Estimates for ideal, clean interfaces

crystal  method  remark  W_sep [J m-2]
InGaP₂ (112) [P4̄m2] [zincblende (110)] covered by AlP (110) [F4̄3m]  estimated r²SCAN+rVV10  -  2.07
TaAs (101) [I4₁md] covered by Cu₃Sn (001) [Pmmn]  estimated r²SCAN+rVV10  -  2.06
P6/mmm TaB2(10-11) on I4/mmm BaO2(001)  estimated r²SCAN+rVV10  this method failed a lab check: work of separation  0.74
Im-3m Li(110) on Fm-3m ThO2(111)  estimated r²SCAN+rVV10  this method failed a lab check: work of separation  0.72
Ti₅Si₄ (100) [P4₁2₁2] covered by HfN (100) [Fm3̄m]  estimated r²SCAN+rVV10  -  2.68
BaCO₃ (101) [Pnma] covered by SrMoO₄ (001) [I4₁/a]  estimated r²SCAN+rVV10  -  0.76
Pm-3m MgAu(110) on Cmcm CrB(111)  estimated r²SCAN+rVV10  -  2.32
GaS (0001) [P6₃/mmc] covered by GeTe (111) [Fm3̄m]  estimated r²SCAN+rVV10  -  0.22
RuAl₂ (111) [Fddd] covered by Ti₂AlN (101̄0) [P6₃/mmc]  estimated r²SCAN+rVV10  this method failed a lab check: work of separation  1.68
TaRu (101) [P4/mmm] covered by Cu (110) [Fm3̄m]  estimated r²SCAN+rVV10  -  3.94
NbB (001) [Cmcm] covered by PtSn₂ (110) [Fm3̄m]  estimated r²SCAN+rVV10  -  2.63
La₂O₃ (0001) [P3̄m1] covered by SrZn₂P₂ (0001) [P3̄m1]  estimated r²SCAN+rVV10  -  1.51
SrBi₂Ta₂O₉ (100) [Cmc2₁] covered by Cu₂WS₄ (001) [I4̄2m]  estimated r²SCAN+rVV10  -  0.3
CuI (110) [F4̄3m] covered by TiB₂ (101̄2) [P6/mmm]  estimated r²SCAN+rVV10  this method failed a lab check: work of separation  1.72
Nb₂GaC (0001) [P6₃/mmc] covered by PrCd (110) [Pm3̄m]  estimated r²SCAN+rVV10  -  3.01
GaSe (0001) [P6₃/mmc] covered by LiO (101̄2) [P6₃/mmc]  estimated r²SCAN+rVV10  -  0.29
Fm-3m Al(111) on R-3c TeO3(10-11)  estimated r²SCAN+rVV10  this method failed a lab check: work of separation  5.74
LaRh (010) [Cmcm] covered by ScSi (010) [Cmcm]  estimated r²SCAN+rVV10  -  1.58
LaNi₂ (110) [Fd3̄m] covered by Ti₂C (110) [Fd3̄m]  estimated r²SCAN+rVV10  -  3.61
Fm-3m TbAs(100) on F-43m AlP(110)  estimated r²SCAN+rVV10  this method failed a lab check: work of separation  0.75
TaRuSb (110) [F4̄3m] covered by LaSe (100) [Fm3̄m]  estimated r²SCAN+rVV10  this method failed a lab check: work of separation  1.85
Pm-3m YbIn(110) on Im-3m Mo(110)  estimated r²SCAN+rVV10  -  3.09
BaNbO₃ (111) [Pm3̄m] covered by Mo₃Ga (100) [Pm3̄n]  estimated r²SCAN+rVV10  -  3.35
Ti₃AlC (100) [Pm3̄m] covered by Al (110) [Fm3̄m]  estimated r²SCAN+rVV10  -  2.73